Surrogate-model predictions

formula  theory  remark  work of separation per unit area [J/m^2]
Fm-3m InTe(110) on Fm-3m NaBr(100)  ML-r2SCAN+rVV10  this method failed a lab check: work of separation  0.3